Machine-learning estimates, not calculations

[ML-estimated r²SCAN+rVV10] MnGa(001)/rhombohedral MoS2(0001) stack (remark: this method failed a lab check: work of separation): ideal work of separation = 1.49 J/m²